Properties predicted by machine learning for materials that may not exist:

At the ML-DFT-r2SCAN level, Ag5(NbO4)Te [P4/nmm, tetragonal] shows a pressure coefficient of the band gap dE_g/dP of 14 meV/GPa.